A fitted model's guesses (not first-principles results):

Zr₄TeAs₄S₃ in R3
functional: ML-r2SCAN+rVV10
cohesive energy E_c: 5.29 eV atom⁻¹

SbRhS₄ in I4̄2m
functional: ML-r2SCAN+rVV10
cohesive energy E_c: 3.79 eV atom⁻¹

Cs3BAs2 in C2/c
functional: ML-r2SCAN+rVV10
cohesive energy E_c: 3.02 eV atom⁻¹

Sr₅GeP₂ in P6₃/mmc
functional: ML-DFT-r2SCAN
cohesive energy E_c: 3.38 eV atom⁻¹

CrZn₅ in C2/m
functional: ML-DFT-r2SCAN
cohesive energy E_c: 1.81 eV atom⁻¹

Ba₇Al₅CuSi₉Pd₄ in Cmmm
functional: ML-DFT-r2SCAN
cohesive energy E_c: 4.22 eV atom⁻¹

Ba6Sc8Si5 in Pmmm
functional: ML-DFT-r2SCAN
cohesive energy E_c: 3.96 eV atom⁻¹

Bi₈PbSnTe₆ in I4/m
functional: ML-r2SCAN+rVV10
cohesive energy E_c: 2.81 eV atom⁻¹

SrTh₇Mg₁₂Sb₁₂ in P4/mmm
functional: ML-r2SCAN+rVV10
cohesive energy E_c: 3.85 eV atom⁻¹

Pd₅ZnSnSi₂ in P2₁2₁2₁
functional: ML-DFT-r2SCAN
cohesive energy E_c: 4.43 eV atom⁻¹

Au₁₂Al₃Zn in P4/mmm
functional: ML-DFT-r2SCAN
cohesive energy E_c: 3.48 eV atom⁻¹

La3Ni2Mg9 in Immm
functional: ML-DFT-r2SCAN
cohesive energy E_c: 2.70 eV atom⁻¹

LaRu₂P in Cmcm
functional: ML-DFT-r2SCAN
cohesive energy E_c: 5.83 eV atom⁻¹

MnB₂CN₃ in Pnma
functional: ML-DFT-r2SCAN
cohesive energy E_c: 5.96 eV atom⁻¹

Rb₂Ba(SeO₃)₂ in R3̄m
functional: ML-r2SCAN+rVV10
cohesive energy E_c: 4.23 eV atom⁻¹

HoBiSe3 in R3m
functional: ML-r2SCAN+rVV10
cohesive energy E_c: 4.31 eV atom⁻¹

Na₁₂Li₆LaY₂P₁₂ in P4bm
functional: ML-DFT-r2SCAN
cohesive energy E_c: 3.07 eV atom⁻¹

Sn₃As₂Li in I4/mmm
functional: ML-DFT-r2SCAN
cohesive energy E_c: 2.96 eV atom⁻¹

NaCeAuSe₃ in Cmcm
functional: ML-r2SCAN+rVV10
cohesive energy E_c: 4.19 eV atom⁻¹

FrKCdF₄ in I4mm
functional: ML-DFT-r2SCAN
cohesive energy E_c: 3.64 eV atom⁻¹

Ba₂SiSe₃Te in P2₁/m
functional: ML-r2SCAN+rVV10
cohesive energy E_c: 4.47 eV atom⁻¹

HfAgGa in P6̄m2
functional: ML-DFT-r2SCAN
cohesive energy E_c: 4.24 eV atom⁻¹

W₃P₄ in P3̄m1
functional: ML-DFT-r2SCAN
cohesive energy E_c: 5.74 eV atom⁻¹

CsMn₂TlGe₄O₁₂ in C2/c
functional: ML-DFT-r2SCAN
cohesive energy E_c: 4.73 eV atom⁻¹

Mn₆NbFePd₂ in C2/m
functional: ML-DFT-r2SCAN
cohesive energy E_c: 4.02 eV atom⁻¹

Na6Gd2I3Br9 in R3
functional: ML-r2SCAN+rVV10
cohesive energy E_c: 3.45 eV atom⁻¹

Ti₂NbAg₄Au₂Ga in P4/mmm
functional: ML-DFT-r2SCAN
cohesive energy E_c: 3.82 eV atom⁻¹

TaCo₂Pd in R3̄m
functional: ML-DFT-r2SCAN
cohesive energy E_c: 5.55 eV atom⁻¹

YHfBe₁₃Pt₂ in P1̄
functional: ML-DFT-r2SCAN
cohesive energy E_c: 4.59 eV atom⁻¹

CuYSeS in C2/c
functional: ML-DFT-r2SCAN
cohesive energy E_c: 4.92 eV atom⁻¹

Ba₂Ag₄BiSi₃ in P4̄m2
functional: ML-r2SCAN+rVV10
cohesive energy E_c: 3.62 eV atom⁻¹

YAg2Al2 in I4/mmm
functional: ML-DFT-r2SCAN
cohesive energy E_c: 3.74 eV atom⁻¹